Estimates from a network trained on simulations for materials that may not exist (not simulated directly)

At the ML-r2SCAN+rVV10 level, Na2Sn7Sb8Pb7 [P-3m1] shows a lowest plasmon of 13.2 eV.
At the ML-r2SCAN meta-GGA level, SnCo7Fe2B7 [Cmcm] shows a lowest plasmon of 21.2 eV.